triclinic Gd4Ge2PbO12 (P-1) | ML-r2SCAN | energy of formation -2.75 eV per atom
Ca5AcMo2N8 (P212121) | ML-r2SCAN | energy of formation -1.18 eV per atom
monoclinic Ba2LiNpBe9Te20 (P2_1) | ML-r²SCAN+rVV10 | energy of formation -0.61 eV per atom
monoclinic Tl2ZrS3 (P2_1/m) | ML-r2SCAN | energy of formation -1.18 eV per atom